According to ML-r2SCAN+rVV10, Rh(111) on NiSi(011) (MnP structure) (remark: this method failed a lab check) has a work of separation of 4.33 J/m².
At the ML-r2SCAN+rVV10 level, LaInO3(100) covered by Zn(0001) (remark: this method failed a lab check) shows a work of separation of 0.96 J/m².
According to ML-r2SCAN+rVV10, Ag(111) on Y-ended YB2(0001) (aluminium diboride structure) (remark: this method failed a lab check) has a work of separation of 2.52 J/m².
According to ML-r2SCAN+rVV10, W2B(101) covered by Pt(001) (remark: this method failed a lab check) has a work of separation of 5.49 J/m².